Surrogate-model predictions

| formula | symmetry | case | functional | remark | result |
|---|---|---|---|---|---|
| C | Fd-3m | Si on C's site next to interstitial N | ML-estimated DFT-HSE06 | - | binding energy (isolated defects minus complex) for Si_C^× + N_i′ -> (Si_C–N_i)′ 0.51 eV |
| BN (boron nitride) | F-43m | V_N–Na_i center | ML-predicted DFT-HSE06 | - | binding energy (isolated defects minus complex) for neutral defects 4.33 eV |
| α-Al2O3 | R-3c | vacancy of Al next to a vacancy of Al | surrogate DFT-HSE06 | - | binding energy (isolated defects minus complex) for V_Al′ + V_Al′ -> (V_Al–V_Al)′′ 1.07 eV |
| GaP (gallium(III) phosphide) | - | Se_P–Mn_i center | estimated DFT-HSE06 | - | binding energy (isolated defects minus complex) for Se_P^• + Mn_i^× -> (Se_P–Mn_i)^• 0.08 eV |
| 2H-tungsten disulphide | P6_3/mmc | Ti_W–S_i center | ML-DFT-HSE06 | - | binding energy (isolated defects minus complex) for Ti_W^× + S_i^× -> (Ti_W–S_i)^× 0.71 eV |
| β-gallia | C2/m | V_Ga–Cr_i center | surrogate DFT-HSE06 | - | binding energy (isolated defects minus complex) for neutral defects 7.54 eV |
| α-quartz silicon dioxide | P3_221 | Mg_Si–V_Si center | ML-estimated DFT-HSE06 | - | binding energy (isolated defects minus complex) for E_F at the VBM 3.46 eV |
| wurtzite beryllia | P6_3mc | Sc_Be–V_O center | ML-predicted DFT-HSE06 | shallow levels aren't counted | ε(2-/1-) − E_v 8.04 eV |
| 3C-carborundum | F-43m | V_C–Cu_i center | ML-predicted DFT-HSE06 | - | binding energy (isolated defects minus complex) for V_C^•• + Cu_i^• -> (V_C–Cu_i)^••• 0.2 eV |
| Cu2O | Pn-3m | As on Cu's site next to Si on Cu's site | estimated DFT-HSE06 | shallow levels aren't counted | ε(1-/0) − E_v 1.83 eV |
| HfZrO4 (hafnium zirconate) | Pc | P_Hf–F_i center, chemically ordered alloy | estimated DFT-HSE06 | - | binding energy (isolated defects minus complex) for Fermi level at the host's own trapped hole's level 0.48 eV |
| zinc-blende GaAs | F-43m | Si on Ga's site next to interstitial Cu | surrogate DFT-HSE06 | shallow levels aren't counted | ε(0/2+) − E_v 0.88 eV |
| anatase titania | I4_1/amd | N_O–Cu_i center | ML-predicted DFT-HSE06 | shallow levels aren't counted | ε(0/1+) − E_v 2.15 eV |
| zinc-blende SiGe | F-43m | O_Si–F_i center, chemically ordered alloy | surrogate DFT-HSE06 | - | binding energy (isolated defects minus complex) for neutral defects 1.97 eV |
| wurtzite AlN | P63mc | Ag on Al's site next to Be on Al's site | ML-DFT-HSE06 | - | binding energy (isolated defects minus complex) for Ag_Al^× + Be_Al^× -> (Ag_Al–Be_Al)^× 0.48 eV |
| 2H-tungsten(IV) selenide | P6_3/mmc | Zr_W–V_Se center | surrogate DFT-HSE06 | - | binding energy (isolated defects minus complex) for Zr_W^× + V_Se^× -> (Zr_W–V_Se)^× 0.48 eV |
| HfO2 | Pca21 | Be on Hf's site next to Si on O's site | ML-estimated DFT-HSE06 | - | binding energy (isolated defects minus complex) for Be_Hf′′ + Si_O^•••••• -> (Be_Hf–Si_O)^•••• 5.09 eV |
| ZnSe (zinc(II) selenide) | - | diffusion of the C_Se-V_Se complex, charge state 0 | estimated DFT-HSE06 | - | migration barrier 1.99 eV |
| tetragonal rutile stannic oxide | - | Mo_Sn–O_Sn center | ML-DFT-HSE06 | - | binding energy (isolated defects minus complex) for Mo_Sn^× + O_Sn′ -> (Mo_Sn–O_Sn)′ 1.73 eV |
| InP (indium(III) phosphide) | - | Ga_P–S_P center | ML-predicted DFT-HSE06 | - | binding energy (isolated defects minus complex) for Ga_P′ + S_P^• -> (Ga_P–S_P)^× 0.36 eV |
| cubic calcium difluoride | - | O_F–V_Ca center | ML-estimated DFT-HSE06 | - | binding energy (isolated defects minus complex) for O_F^× + V_Ca′′ -> (O_F–V_Ca)′′ 0.32 eV |
| β-trisilicon tetranitride | P6_3/m | Hf_Si–Zr_Si center | estimated DFT-HSE06 | shallow levels aren't counted | ε(0/1+) − E_v 0.04 eV |
| α-quartz germanium oxide | P3_121 | Se_i migration, charge state +2 | ML-DFT-r2SCAN | - | migration barrier 1.06 eV |
| GaN (gallium(III) nitride) | - | Mn_Ga–S_N center | ML-DFT-HSE06 | - | binding energy (isolated defects minus complex) for neutral defects 2.45 eV |
| m-zirconium oxide | - | Sn_Zr–V_Zr center | ML-DFT-HSE06 | shallow levels aren't counted | ε(4-/2-) − E_v 2.03 eV |
| HfSiO4 | I41/amd | Hf on O's site next to Ta on Si's site | estimated DFT-HSE06 | - | binding energy (isolated defects minus complex) for E_F at the CBM 0.73 eV |
| CdTe (cadmium(II) telluride) | - | Ag_Cd–V_Cd center | surrogate DFT-HSE06 | shallow levels aren't counted | ε(3-/2-) − E_v 0.93 eV |
| bixbyite indium sesquioxide | - | B_In–H_i center | ML-predicted DFT-HSE06 | - | binding energy (isolated defects minus complex) for neutral defects 0.89 eV |
| Y3Al5O12 | Ia-3d | S migration by the interstitial mechanism, garnet, charge 0 | estimated DFT-HSE06 | - | migration barrier 0.92 eV |
| rhombohedral perovskite lanthanum aluminum oxide | - | In_La–C_i center | surrogate DFT-HSE06 | - | binding energy (isolated defects minus complex) for In_La^× + C_i^• -> (In_La–C_i)^• 0.76 eV |
| tetragonal SrTiO3 | I4/mcm | interstitial F next to interstitial F | estimated DFT-HSE06 | - | binding energy (isolated defects minus complex) for F_i^× + F_i^× -> (F_i–F_i)^× 0.85 eV |
| diamond cubic Si | Fd-3m | Cd on Si's site next to S on Si's site | ML-predicted DFT-HSE06 | shallow levels aren't counted | ε(0/1+) − E_v 0.18 eV |